# Neural-network predictions for known or invented materials (not simulated directly)

We ran ML-r2SCAN meta-GGA on Hf1 Sr2 Te4(201) (Pbam) and found that its surface energy is 0.35 J/m2. When Fe1 Ge2 In1 Sn1 Te1(010) (Pmma) is calculated with ML-r2SCAN+rVV10, the surface energy is 0.60 J/m2. When Ba1 In1 Li1 Mg1 Se4(110) (I-4) is calculated with ML-r2SCAN meta-GGA, the surface energy is 0.51 J/m2. When the (31-1) surface of Rb3SnBiSb2 (Cm) is calculated with ML-r2SCAN+rVV10, the surface energy is 0.30 J/m2. When the (130) surface of RbNa2AgBr4 (Cmcm) is calculated with ML-r2SCAN meta-GGA, the surface energy is 0.18 J/m2. When Cu10 Mn9(210) (P4/mmm) is calculated with ML-r2SCAN+rVV10, the surface energy is 2.06 J/m2. When the (101) surface of In2Ge2Te (I41/amd) is calculated with ML-r2SCAN+rVV10, the surface energy is 0.65 J/m2. When Pb3 Sn1 Sr1(101) (I4mm) is calculated with ML-r2SCAN meta-GGA, the surface energy is 0.35 J/m2. We ran ML-r2SCAN meta-GGA on Hf3 N19 Zr17(001) (P4/mmm) and found that its surface energy is 1.41 J/m2. We ran ML-r2SCAN meta-GGA on As4 Hf3 Pd4(101) (Immm) and found that its surface energy is 0.85 J/m2. When Hf2 Os3 Si1(01-12) (R-3m) is calculated with ML-r2SCAN meta-GGA, the surface energy is 2.52 J/m2. When the (001) surface of Sc2Nb15Ge9C2 (I4/mcm) is calculated with ML-r2SCAN meta-GGA, the surface energy is 2.00 J/m2. We ran ML-r2SCAN meta-GGA on Al3 Os3 P2 Ta1(21-30) (P-62m) and found that its surface energy is 1.88 J/m2. When B4 La1 O12 Pr3(121) (Pm) is calculated with ML-r2SCAN meta-GGA, the surface energy is 0.98 J/m2. We ran ML-r2SCAN meta-GGA on the (10-1) surface of Ta12Al3GaN24 (Pc) and found that its surface energy is 1.60 J/m2. We ran ML-r2SCAN meta-GGA on Ba1 Na1 Si1(112) (Cmcm) and found that its surface energy is 0.35 J/m2. When the (0001) surface of Co3Al2Si (P-3m1) is calculated with ML-r2SCAN meta-GGA, the surface energy is 2.37 J/m2. When the (10-12) surface of RhSe (P63/mmc) is calculated with ML-r2SCAN+rVV10, the surface energy is 0.74 J/m2. When Cu4 Sm3 Ti4(101) (Immm) is calculated with ML-r2SCAN meta-GGA, the surface energy is 1.43 J/m2. We ran ML-r2SCAN meta-GGA on Co3 Zn1(321) (Pm-3n) and found that its surface energy is 2.07 J/m2. We ran ML-r2SCAN meta-GGA on the (310) surface of Sc6Te2Po (C2/m) and found that its surface energy is 0.85 J/m2. We ran ML-r2SCAN+rVV10 on Pd1 S3 Sn4(10-12) (P6mm) and found that its surface energy is 0.47 J/m2. We ran ML-r2SCAN meta-GGA on Ag1 Ba1 Gd1 Te3(021) (Cmcm) and found that its surface energy is 0.41 J/m2. When ordered W0.5Mo0.5O2(100) (P-1) is calculated with ML-r2SCAN meta-GGA, the surface energy is 1.51 J/m2. When the (111) surface of NiIrAs6 (C2/m) is calculated with ML-r2SCAN meta-GGA, the surface energy is 0.92 J/m2. We ran ML-r2SCAN+rVV10 on Si1 Tc2 Y1(110) (P21) and found that its surface energy is 2.05 J/m2. We ran ML-r2SCAN meta-GGA on Ca1 O3 Sn2(102) (Pnma) and found that its surface energy is 0.44 J/m2. We ran ML-r2SCAN+rVV10 on Cd1 Cl2 H2(110) (C2/m) and found that its surface energy is 0.20 J/m2. We ran ML-r2SCAN+rVV10 on the (101) surface of Si2Se3S (P21) and found that its surface energy is 0.18 J/m2. We ran ML-r2SCAN meta-GGA on Ir4 Nb1 Ti4(010) (C2/m) and found that its surface energy is 2.30 J/m2. We ran ML-RPBE on Au1 Sn2 Ta1(11-20) (P-3m1) and found that its surface energy is 0.77 J/m2. We ran ML-r2SCAN meta-GGA on Al2 Ni1 Ru4 Si2 Ti3(102) (P4/mmm) and found that its surface energy is 2.51 J/m2.